Calculated results with some random noise added

When Si on Hf's site next to Ta on Hf's site in HfO2 (Pca21) is calculated with approximate HSE06, the (−/2−) charge transition level above the VBM is 5.41 eV.